Estimates, from a fitted model

# ML-estimated energy of formation [eV/atom]; ML-estimated bulk modulus [gigapascals]; ML-estimated Debye θ [K]; ML-estimated thermal conductivity κ [W/(m K)]; ML-estimated highest optical mode frequency [THz]
InCl$_3$ (indium(III) chloride) = -1.4, 13, 166, 1.69, 9.25
Zr$_2$ScC (space group P6$_3$/mmc) = -0.62, 100, 379, 19.7, 15.0
BrO = -0.07, 9, 139, 2.15, 21.5
ErOF (erbium oxyfluoride) = -4.2, 150, 402, 5.3, 15.7
Cs$_2$In$_2$HgCl$_{10}$ = -1.5, 12, 127, 0.53, 10.4
Pt$_5$Sn$_4$ = -0.55, 150, 230, 17.0, 6.17
ZrPt$_4$ = -0.8, 240, 266, 21.6, 5.79
Al$_{21}$Ni$_8$ = -0.43, 120, 552, 50, 12.1